formula	symmetry	system	functional	remark	result
Sn3Ge9Te8SeS3	Cmc21	-	ML-r2SCAN+rVV10	without LO-TO splitting	highest-frequency Γ mode without LO–TO splitting 285 cm^-1
cadmium in gold at 650 K	-	-	ML-r²SCAN	-	free energy change per solute atom on segregation from the bulk to grain boundaries -0.23 eV
KSr2AcS4	P2/m, no. 10	-	ML-r2SCAN+rVV10	-	E_f -2.34 eV atom⁻¹
Ta2NbC3	Immm	neutral C vacancy, C-rich	ML-r²SCAN	-	E_f 0.33 eV
LuSiO (11-23) surface	R-3m, no. 166	from the bulk band edges	ML-HSE06	-	ionization potential (IP) 4.16 eV
silver tantalate (AgTaO3)	R-3c, no. 167	substitutional W impurity at the Ta site	ML-DD-RSH-CAM	further charges may be stable	(0/+) charge transition level above the VBM 3.17 eV
BeGeS2Cl2 (100) surface	I-42d, no. 122	-	ML-r²SCAN	-	ionization potential (IP) 7.08 eV
Bi(0001) on HfGeO4(112) (scheelite structure)	-	-	ML-r2SCAN+rVV10 with HSE06 band edges	-	barrier height ΦBn 2.87 eV
largely disordered Zn3W on a-ZrO2	-	-	ML-r²SCAN	a learned potential made the glass; this method failed a lab check	metal gate effective work function 3.89 eV
tetragonal MgGeAs2(110) on a cubic PbF2(110) substrate	-	-	ML-r2SCAN+rVV10 with HSE06 band edges	-	Ev(MgGeAs2) - Ev(PbF2) 3.33 eV
Ca8Pd2Ga	C2/m, no. 12	-	ML-r²SCAN	-	predicted Eg 0.00 eV
CuAl2PN4	Pmn21, no. 31	-	ML-r²SCAN	-	predicted Eg 2.74 eV
Ca3Pd7Bi4	C2/m, no. 12	neutral Pd vacancy, Pd-rich limit	ML-r²SCAN	-	E_f 0.47 eV
a-Hf0.7Si0.3O1.85/GaN interface	-	-	ML-r2SCAN with hybrid band edges	a learned potential made the glass; this method failed a lab check	electron injection barrier 2.48 eV
Ca2ZnAs2	Cmc21	(130) surface	ML-r²SCAN	-	ionization potential (IP) 3.57 eV
SrY2O4	Fd-3m	-	ML-r2SCAN and HSE06	-	static εr 12.7